Estimates, from a fitted model

# ML-estimated thermal conductivity [W/(m K)]; ML-estimated mean atomic volume [Å^3]; ML-estimated enthalpy of formation from the elements [eV atom⁻¹]; ML-estimated Debye characteristic temperature [K]
Yb2Lu2Si6B2O21 | 4.56 11.68 -3.36 530
Fddd Na3Ca2TaSe6 | 1.06 25.3 -1.52 214
Y1.98Cu0.02O3 | 11.2 14.83 -3.94 491
MnZnS2 | 5.01 20.6 -1.02 304
MnSnAs1.02P0.98 | 5.3 20.9 -0.22 266
Nd3Ga5S12 | 1.47 21.9 -1.49 304
ordered Cs0.75K0.25BiTe1.5Se0.5 | 0.383 38.4 -0.66 145
Fddd KGdTeO3F2 | 1.23 16.43 -2.75 268
Sn0.9Pb0.1Cl2 | 0.63 26.8 -1.11 162
Fm-3m CuGeS2 | 3.47 18.89 -0.38 297
BaGa2SnTe6 | 0.55 34.3 -0.70 164
BeSnAs2 | 11.1 21.8 -0.19 347
Cs3Mo6As10O38 | 1.80 15.53 -1.71 287
CaRbBr3 | 0.85 35.0 -2.29 161
Ho2S0.33Se2.67 | 1.28 25.1 -2.12 239
LiAgGe2Se4 | 0.68 23.6 -0.48 204